Values estimated by a neural network:

When a Zr2Rh contact on CdS(10-10) is calculated with ML-r²SCAN with HSE06 band edges (remark: this method failed a lab check), the ΦBn is -0.04 eV.